Properties predicted by machine learning for real and hypothetical materials (not calculations).

Within ML-r2SCAN+rVV10, Sn(100) on Si-ended RuSi(111) (caesium chloride structure) is found to have an equilibrium interface separation d$_{eq}$ of 2.08 angstrom.
a Cr (110) coating on rock salt-type HfC (110) was studied in ML-r2SCAN+rVV10, where its equilibrium interface separation d$_{eq}$ equals 1.64 angstrom.